| Crystal | Space group | System | Functional | Work function [eV] |
|---|---|---|---|---|
| (110)-oriented BV₂ surface | I4/m | - | ML-DFT-r2SCAN | 3.51 |
| AgFe3Sr2 | Cmmm | (110) surface | ML-DFT-r2SCAN | 2.47 |
| (112̄0)-oriented Mo₃Nb₄W₂ surface | P3̄m1 | - | ML-DFT-r2SCAN | 4.55 |
| Ba2SnMo2N4 | P21 | (012) surface | ML-DFT-r2SCAN | 2.74 |
| Sn4Al2Ge | C2/m | (20-3) surface | ML-DFT-r2SCAN | 4.40 |
| (113)-oriented GaMg₅Pd₂ surface | P4/mmm | - | ML-DFT-r2SCAN | 3.91 |
| IrZn4C3 | P-1 | (01-1) surface | ML-DFT-r2SCAN | 4.30 |
| (211)-oriented CaHg surface | Pm3̄m | - | ML-DFT-r2SCAN | 2.98 |
| (101̄1)-oriented PPdSr surface | P6₃/mmc | - | ML-DFT-r2SCAN | 3.11 |
| RbPdPu2S4 | P-3m1 | (10-11) surface | ML-r2SCAN+D4 | 3.97 |
| (100)-oriented BiS₃Sc₄ surface | I4/mmm | - | ML-r2SCAN+rVV10 | 3.18 |
| (114)-oriented AcBi₂Ni surface | I4/mmm | - | ML-r2SCAN+rVV10 | 3.73 |